Surrogate-model predictions

The H_i-S_O complex in zircon (ZrSiO4) was studied in ML-predicted HSE06 hybrid DFT (remark: shallow levels aren't counted), where its charge-state transition level (+5/+3) referenced to the VBM equals 0.52 eV.
Within ML-estimated HSE06 hybrid DFT, the Si_N-Mn_Al complex in wurtzite AlN in P6_3mc (remark: shallow levels aren't counted) is found to have a charge-state transition level (-1/-2) referenced to the VBM of 3.93 eV.
Within ML-estimated HSE06 hybrid DFT, the H_i-Fe_i complex in C-type Y2O3 (remark: shallow levels aren't counted) is found to have a charge-state transition level (+2/+1) referenced to the VBM of 3.01 eV.
Mg on C's site next to Te on C's site in 4H-SiC in P63mc was studied in estimated HSE06 hybrid DFT (remark: shallow levels aren't counted), where its charge-state transition level (+3/+2) referenced to the VBM equals 0.24 eV.
Within ML-predicted HSE06 hybrid DFT, the Co_i-Nb_Cu complex in cubic Cu2O in Pn-3m (remark: shallow levels aren't counted) is found to have a charge-state transition level (+3/+2) referenced to the VBM of 0.26 eV.
The W_In-Ti_In complex in monoclinic ZnGaInO4 in P2/m (ordered mixed crystal) was studied in surrogate HSE06 hybrid DFT (remark: shallow levels aren't counted), where its charge-state transition level (+3/+2) referenced to the VBM equals 2.37 eV.
Within ML-HSE06 hybrid DFT, the V_O-Cu_In complex in c-In2O3 (remark: shallow levels aren't counted) is found to have a charge-state transition level (+2/+1) referenced to the VBM of 0.5 eV.
The Li_i-P_Ge complex in diamond-cubic Ge in Fd-3m was studied in ML-HSE06 hybrid DFT (remark: shallow levels aren't counted), where its charge-state transition level (+2/0) referenced to the VBM equals 0.55 eV.